Predictions of a model fitted to DFT for real and hypothetical materials (not calculations).

[ML-r2SCAN+rVV10] hexagonal zinc oxide (10-10)/rhombohedral RbSmO2(0001) junction (remark: this method failed a lab check): interfacial work of separation = 0.42 J/m²
[ML-r2SCAN+rVV10] cubic TmAu(100)/monoclinic CuAl(001) junction (remark: this method failed a lab check): interfacial work of separation = 3.23 J/m²
[ML-r2SCAN+rVV10] cubic lutetium monosulfide (100)/orthorhombic germanium selenide (100) junction, fit 2 (remark: this method failed a lab check): interfacial work of separation = 0.94 J/m²
[ML-r2SCAN+rVV10] monoclinic hafnium tritelluride (001)/tetragonal barium ditelluride (101) junction (remark: this method failed a lab check): interfacial work of separation = 0.39 J/m²
[ML-r2SCAN+rVV10] monoclinic magnesium metavanadate (10-1)/tetragonal germanium dioxide (100) junction (remark: this method failed a lab check): interfacial work of separation = 0.75 J/m²
[ML-r2SCAN+rVV10] rhombohedral gallium oxide (01-12)/rhombohedral bismuth selenide (0001) junction (remark: this method failed a lab check): interfacial work of separation = 0.39 J/m²
[ML-r2SCAN+rVV10] trigonal magnesium bromide (0001)/hexagonal cadmium selenide (10-10) junction (remark: this method failed a lab check): interfacial work of separation = 0.17 J/m²
[ML-r2SCAN+rVV10] orthorhombic ruthenium diphosphide (101)/orthorhombic potassium aurate (010) junction (remark: this method failed a lab check): interfacial work of separation = 0.38 J/m²
[ML-r2SCAN+rVV10] cubic LaNi2(110)/trigonal BaMg2As2(10-11) junction (remark: this method failed a lab check): interfacial work of separation = 1.39 J/m²
[ML-r2SCAN+rVV10] cubic silver(111)/trigonal SrZn2P2(0001) junction (remark: this method failed a lab check): interfacial work of separation = 1.25 J/m²
[ML-r2SCAN+rVV10] cubic Ti3InN(100)/tetragonal PdHg(111) junction (remark: this method failed a lab check): interfacial work of separation = 2.85 J/m²
[ML-r2SCAN+rVV10] cubic LaRh2(111)/cubic rubidium telluride (110) junction (remark: this method failed a lab check): interfacial work of separation = 0.94 J/m²
[ML-r2SCAN+rVV10] cubic zinc telluride (110)/monoclinic zinc metasilicate (110) junction (remark: this method failed a lab check): interfacial work of separation = 0.50 J/m²
[ML-r2SCAN+rVV10] orthorhombic SrGa2Te4(010)/hexagonal lanthanum(0001) junction (remark: this method failed a lab check): interfacial work of separation = 1.46 J/m²
[ML-r2SCAN+rVV10] orthorhombic platinum tetrafluoride (100)/hexagonal molybdenum diselenide (0001) junction (remark: this method failed a lab check): interfacial work of separation = 0.50 J/m²
[ML-r2SCAN+rVV10] Pbcn W2C(010) on I4/mcm V5Ge3(100) (remark: this method failed a lab check): interfacial work of separation = 4.69 J/m²